{"formula": "amorphous Al49Zr42Sr9 oxynitride with 63% N", "xc": "ML-r²SCAN+rVV10", "remark": "a learned potential made the glass", "avg. CN of cations": 5.0}
{"formula": "amorphous ITZO (In:Sn:Zn = 61:25:14)", "xc": "ML-r²SCAN+rVV10", "remark": "a learned potential made the glass", "avg. CN of cations": 5.5}
{"formula": "amorphous Si31Ge2.3O66.7", "xc": "ML-r²SCAN+rVV10", "remark": "a learned potential made the glass", "avg. CN of cations": 4.0}
{"formula": "amorphous Al13.8Ta12.4Hf7.4O66.4", "xc": "ML-r²SCAN+rVV10", "remark": "a learned potential made the glass", "avg. CN of cations": 5.4}
{"formula": "amorphous Hf60Lu40 oxide", "xc": "ML-r²SCAN+rVV10", "remark": "a learned potential made the glass", "avg. CN of cations": 6.3}
{"formula": "amorphous Hf23.3Lu5.1Ta4La1.3O66.3", "xc": "ML-r²SCAN+rVV10", "remark": "a learned potential made the glass", "avg. CN of cations": 6.4}
{"formula": "amorphous Hf55Ti45 oxynitride with 30% N", "xc": "ML-r²SCAN+rVV10", "remark": "a learned potential made the glass", "avg. CN of cations": 5.8}
{"formula": "amorphous In72Fe28 oxide", "xc": "ML-r²SCAN+rVV10", "remark": "a learned potential made the glass", "avg. CN of cations": 5.5}
{"formula": "amorphous Ti31.1Sc8.8O30.1N30.1", "xc": "ML-r²SCAN+rVV10", "remark": "a learned potential made the glass", "avg. CN of cations": 5.3}
{"formula": "amorphous Hf35.6La1.9O39.4N23.1", "xc": "ML-r²SCAN+rVV10", "remark": "a learned potential made the glass", "avg. CN of cations": 6.1}
{"formula": "amorphous W42Sn27Ga23In8 oxide", "xc": "ML-r²SCAN+rVV10", "remark": "a learned potential made the glass", "avg. CN of cations": 5.2}
{"formula": "amorphous B27.6Na9.6Al6.6O56.1", "xc": "ML-r²SCAN+rVV10", "remark": "a learned potential made the glass", "avg. CN of cations": 3.9}
{"formula": "amorphous In70Pb24Nb6 oxide", "xc": "ML-r²SCAN+rVV10", "remark": "a learned potential made the glass", "avg. CN of cations": 5.2}
{"formula": "amorphous Si15.3Zr8.8Al7.6Sr6.5O53.1N8.6", "xc": "ML-r²SCAN+rVV10", "remark": "a learned potential made the glass", "avg. CN of cations": 5.0}
{"formula": "amorphous Hf27.1Zn7.1K3O62.8", "xc": "ML-r²SCAN+rVV10", "remark": "a learned potential made the glass", "avg. CN of cations": 6.1}
{"formula": "amorphous P10.6Al10.3Hf6.7Si5.7O66.7", "xc": "ML-r²SCAN+rVV10", "remark": "a learned potential made the glass", "avg. CN of cations": 4.5}
{"formula": "amorphous Zr65Si32Zn3 oxide", "xc": "ML-r²SCAN+rVV10", "remark": "a learned potential made the glass", "avg. CN of cations": 5.5}
{"formula": "amorphous Sn26Zn6.5Ga3.6O63.9", "xc": "ML-r²SCAN+rVV10", "remark": "a learned potential made the glass", "avg. CN of cations": 5.5}
{"formula": "amorphous Al15.7Si14.6Y5.6Ca1.5O62.6", "xc": "ML-r²SCAN+rVV10", "remark": "a learned potential made the glass", "avg. CN of cations": 4.6}
{"formula": "amorphous Hf84Mo16 oxide", "xc": "ML-r²SCAN+rVV10", "remark": "a learned potential made the glass", "avg. CN of cations": 6.2}
{"formula": "amorphous Al26.1Y11.5Zr2O60.4", "xc": "ML-r²SCAN+rVV10", "remark": "a learned potential made the glass", "avg. CN of cations": 5.2}
{"formula": "amorphous Si19Mg11.3Ca10.1O59.5", "xc": "ML-r²SCAN+rVV10", "remark": "a learned potential made the glass", "avg. CN of cations": 4.8}
{"formula": "amorphous Al26.8Hf6.4Si4.5O62.2", "xc": "ML-r²SCAN+rVV10", "remark": "a learned potential made the glass", "avg. CN of cations": 4.8}
{"formula": "amorphous Sn52Zr26Zn22 oxide", "xc": "ML-r²SCAN+rVV10", "remark": "a learned potential made the glass", "avg. CN of cations": 5.7}
{"formula": "amorphous In49Sn37Cr14 oxide", "xc": "ML-r²SCAN+rVV10", "remark": "a learned potential made the glass", "avg. CN of cations": 5.7}
{"formula": "amorphous La17.3Al13.7Hf9.2O49.6N10.2", "xc": "ML-r²SCAN+rVV10", "remark": "a learned potential made the glass", "avg. CN of cations": 5.6}
{"formula": "amorphous Hf25.3Ba13.1O57.3N4.3", "xc": "ML-r²SCAN+rVV10", "remark": "a learned potential made the glass", "avg. CN of cations": 6.3}
{"formula": "amorphous Ta15.7Hf8.6Al7.7O68", "xc": "ML-r²SCAN+rVV10", "remark": "a learned potential made the glass", "avg. CN of cations": 5.6}
{"formula": "amorphous La38.2Al5.7O36.4N19.6", "xc": "ML-r²SCAN+rVV10", "remark": "a learned potential made the glass", "avg. CN of cations": 5.6}
{"formula": "amorphous Mo46W40Al14 oxide", "xc": "ML-r²SCAN+rVV10", "remark": "a learned potential made the glass", "avg. CN of cations": 5.0}
{"formula": "amorphous Si56B36Al8 oxide", "xc": "ML-r²SCAN+rVV10", "remark": "a learned potential made the glass", "avg. CN of cations": 3.6}
{"formula": "amorphous Ta45Y23La18B14 oxynitride with 41% N", "xc": "ML-r²SCAN+rVV10", "remark": "a learned potential made the glass", "avg. CN of cations": 5.6}